Machine-learning estimates, not calculations

Within ML-predicted r²SCAN+rVV10, a Cu3Sn(100)/Hf3Ge2(100) junction is found to have a work of separation of 2.83 J/m².